Output of a DFT surrogate for materials that may not exist

Crystal & Symmetry & Functional & Hole density of states mass [m_e] \\
\hline
Cs2KLuI6 & No. 225 & ML-r2SCAN+rVV10 & 5.8 \\
ordered CuZr0.75Ti0.25O3 & No. 6 & ML-DFT (r2SCAN) & 6.9 \\